formula & space group & theory & R at λ = 550 nm [%] \\
\hline
monoclinic IrNbB$_3$ & C2, monoclinic & ML-r2SCAN & 53.2 \\
tetragonal CoNb$_2$I & P4/mmm, tetragonal & ML-r2SCAN & 48.6 \\
tetragonal IrNi$_2$Sc$_3$ & P4/mmm, tetragonal & ML-r2SCAN & 36.2 \\
orthorhombic Ti$_6$Sc$_5$Zr$_4$ & Ama2, orthorhombic & ML-r2SCAN & 59.7 \\
BaLa4Te5 & I4/m & ML-r2SCAN+rVV10 & 13.5 \\
tetragonal CaSc$_2$As$_2$Pd$_9$ & P-42$_1$m, tetragonal & ML-r2SCAN & 53.0 \\
hexagonal ScTi$_6$As$_2$ & P-62m, hexagonal & ML-r2SCAN & 52.2 \\
HfNb2Al5 & F-43m & ML-r2SCAN & 53.4 \\